At the ML-r²SCAN level, a (0001)-oriented surface of Rh3S2 in R32, rhombohedral shows a workfunction of 5.2 eV.
According to ML-r²SCAN+rVV10, Te4S3 in P63mc, hexagonal has a ΔEf of 0.1 eV/atom.